crystal, functional, remark, result
Al0.4375Ga0.5625Sb/In0.375Ga0.625Sb on GaSb(110), ML-HSE06 + SOC, this method failed a lab check, valence band offset E_v(Al0.4375Ga0.5625Sb) − E_v(In0.375Ga0.625Sb) -0.34 eV
monolayer WS2 on PtTe2, ML-r2SCAN+rVV10, -, ideal work of separation (unrelaxed) 0.27 J/m²